ISiS [R-3m] | ML-r2SCAN+rVV10 | electron effective mass m* 0.55 m0
Cs1 Cu2 F12 Fr1 O4 V2 [P1, No. 1] | ML-r2SCAN+U | electron effective mass m* 20.7 m0
Ba4 Hf2 O15 Sr1 Zr3 [Fm-3m, No. 225] | ML-r2SCAN | electron effective mass m* 0.61 m0
LiSrAl3S6 [Cc] | ML-r2SCAN | electron effective mass m* 0.55 m0
Co1 La2 O6 V1 [P21212, No. 18] | ML-r2SCAN | electron effective mass m* 6.5 m0
MnGa4GeS8 [I-4] | ML-r2SCAN | electron effective mass m* 1.70 m0
Bi1 O2 Tl1 [C2/c, No. 15] | ML-r2SCAN+rVV10 | electron effective mass m* 0.43 m0
Ba6 Cl2 I1 P3 [C2/m, No. 12] | ML-r2SCAN+rVV10 | electron effective mass m* 0.49 m0
Sb2 Si1 Te4 [R-3m, No. 166] | ML-r2SCAN+rVV10 | electron effective mass m* 0.168 m0
SnH3CPO3 [P21/c, No. 14] | ML-r2SCAN+rVV10 | electron effective mass m* 1.43 m0
Fe1 Hf1 O12 W3 [Cc, No. 9] | ML-r2SCAN+U | electron effective mass m* 2.8 m0
K1 Mn1 O8 Sn3 [Cm, No. 8] | ML-r2SCAN+U | electron effective mass m* 0.66 m0
C19H14F3N3 [P-1] | ML-r2SCAN+rVV10 | electron effective mass m* 7.3 m0
P4 S8 U3 Y1 [P3, No. 143] | ML-r2SCAN+rVV10 | electron effective mass m* 6.7 m0
Al3 Cr1 O6 [P-42m, No. 111] | ML-r2SCAN | electron effective mass m* 2.9 m0
dialuminium titanium pentaoxide [Amm2, No. 38] | ML-r2SCAN | electron effective mass m* 2.70 m0
Ca1 H9 K3 Mg2 [P-3m1, No. 164] | ML-r2SCAN | electron effective mass m* 0.52 m0
Au1 Rb4 Se12 U1 [P-1, No. 2] | ML-r2SCAN+rVV10 | electron effective mass m* 4.6 m0
Br6 K1 Sr2 Tl1 [R3, No. 146] | ML-r2SCAN+rVV10 | electron effective mass m* 1.07 m0
Br8 Ge1 Na6 [Fm-3m, No. 225] | ML-r2SCAN+rVV10 | electron effective mass m* 0.75 m0
Na2Cu(SO4)Cl2 [Pnma] | ML-r2SCAN | electron effective mass m* 18.7 m0
K3NaBe4O6 [P-3] | ML-r2SCAN | electron effective mass m* 0.54 m0
ordered SrSe0.5S0.5 [R-3m, No. 166] | ML-r2SCAN+rVV10 | electron effective mass m* 0.41 m0
Ni1 O24 P6 V3 [P1, No. 1] | ML-r2SCAN+U | electron effective mass m* 5.6 m0
F5 Mg1 O1 Zr2 [I4/mcm, No. 140] | ML-r2SCAN+U | electron effective mass m* 4.5 m0
Cl2 F37 In1 Ra3 Sb6 [C2, No. 5] | ML-r2SCAN+rVV10 | electron effective mass m* 0.89 m0
Ca6 Co6 F1 O16 [Cm, No. 8] | ML-r2SCAN+U | electron effective mass m* 6.3 m0
B2 H30 N32 [P-1, No. 2] | ML-r2SCAN+rVV10 | electron effective mass m* 9.1 m0
ordered inverse spinel manganese orthotitanate | ML-r2SCAN+U | electron effective mass m* 2.74 m0
La1 Na3 O3 [R-3, No. 148] | ML-r2SCAN | electron effective mass m* 0.47 m0
PbCuAsO4 [Cm] | ML-r2SCAN | electron effective mass m* 0.80 m0
Ag2 Br6 Ca1 Sr1 [R3, No. 146] | ML-r2SCAN+rVV10 | electron effective mass m* 0.34 m0